Machine-learning estimates, not calculations

Formula, Space group, System, Method, Migration barrier [eV]
cubic SiC (silicon carbide), "F-43m, cubic", "vacancy-mediated chromium diffusion on the carbon sublattice, 3C, singly negative", ML-estimated DFT (r2SCAN), 4.68